Approximate values: calculated results with some random noise added.

Result for a-Pt₀.₅₀Si₀.₅₀/Si interface model 1 with Sb_Si in plane 1 (site 1, 4 Si in the first shell), approximate HSE06 with spin–orbit coupling level, segregation energy E_seg from the bulk: -1.36 eV.
The approximate r2SCAN (VASP, relaxed, k points: 4) segregation energy E_seg from the bulk for P in a void of the film (site 1, with 1 Ti, 2 Ge and 4 Si as neighbours) at a contact of amorphous Ti0.50(Si,Ge)0.50 on Si0.5Ge0.5, sample 14 is about 0.99 eV.
The segregation energy E_seg from the bulk that approximate HSE06 (Ansatz, unrelaxed, k points: 2) assigns to a-Ni₀.₅₀Si₀.₅₀/Si interface model 3 with B_Si in plane 1 (site 1, 4 Si in the first shell) is about -0.02 eV.
If approximate r2SCAN (VASP, relaxed, k points: 4) is used for the phosphorus dopant occupying germanium site 6, surrounded by 7 Ti, 1 Ge and 1 Si, in the film of an a-Ti₀.₅₀(Si,Ge)0.50-on-Si₀.₅Ge₀.₅ contact (sample 4), the resulting segregation energy E_seg from the bulk is about -1.15 eV.
